Machine-learning estimates, not calculations

ML-predicted HSE06 predicts that the first-neighbour pair formed by one Ca atom in place of a host Zr atom and a vacancy on the Zr sublattice in monoclinic ZrO2 has a binding energy of the pair in charge state -2 of 0.68 eV.

surrogate HSE06 predicts that the Mn_Cd-Zn_Cd pair in zinc-blende CdTe has a binding energy, neutral complex from neutral partners of 0.08 eV.

estimated HSE06 predicts that Si at a site normally held by O paired with a single Te atom replacing O at nearest-neighbour distance in bromellite (BeO) has a binding energy of the -2 complex of 1.23 eV.

surrogate HSE06 predicts that B on Ga's site next to La on Ga's site in zinc-blende GaP (F-43m) has a stabilization energy of the pair in B_Ga(0) + La_Ga(0) → B_Ga–La_Ga(0) of 0.35 eV.

surrogate HSE06 predicts that the Nb-on-B substitution in the first coordination shell of substitutional Sr on the B site in BN (F-43m) has a E_B (neutral) of 3.61 eV.

ML-estimated HSE06 predicts that a complex of Li on the In site and a Co_i interstitial in crystalline InGaZnO4, with Ga and Zn ordered in rows has a binding energy when E_F lies at the valence band's top of 1.69 eV.

estimated HSE06 predicts that the Cd_Si-V_Si pair in α-quartz SiO2 has a binding energy (positive if they attract) (Cd_Si(0) + v_Si(0) → Cd_Si–v_Si(0)) of 3.35 eV.

estimated HSE06 gives the first-neighbour pair formed by a single Si atom replacing Ge and the Sn-on-Ge substitution in diamond-cubic Ge (Fd-3m) a binding energy (attraction positive) for Si_Ge(0) + Sn_Ge(0) → Si_Ge–Sn_Ge(0) of 0.01 eV.

surrogate HSE06 predicts that one Be atom in place of a host Ga atom with Ag at a site normally held by Ga as its nearest neighbour in CuAu-I ordered InGaAs2 (P-4m2) (an ordered alloy) has a E_B (neutral) of 0.19 eV.

surrogate HSE06 predicts that the Ga_P-S_P complex in zinc-blende InP has a binding energy associated with Ga_P(-2) + S_P(+1) → Ga_P–S_P(-1) of 0.55 eV.

estimated HSE06 predicts that Si at a Ca site next to an extra, interstitial Ni atom in CaF2 (Fm-3m) has a binding energy of the neutral pair of 1.54 eV.

ML-predicted HSE06 predicts that I on O's site next to interstitial Fe in alpha-quartz GeO2 (P3121) has a pair binding energy at total charge +2 of -0.6 eV.

surrogate HSE06 gives a vacancy of Mg next to a vacancy of O in rock-salt MgO a pair binding energy for a Fermi level at the conduction band's bottom of 0.02 eV.

ML-estimated HSE06 gives a complex of carbon at a gallium site and an extra, interstitial gallium atom in wurtzite GaN (P63mc) a binding energy for C_Ga(+1) + Ga_i(+3) → C_Ga–Ga_i(+4) of 1.16 eV.

ML-HSE06 predicts that the Cu interstitial and Nb substituting for Zn side by side in zinc-blende ZnSe (F-43m) has a binding energy (positive if they attract) (between neutral defects) of 0.92 eV.

ML-estimated HSE06 predicts that a Hf_Sr substitution next to an extra, interstitial fluorine atom in tetragonal SrTiO3 (I4/mcm) has a complex binding energy for total charge -1 of 0.15 eV.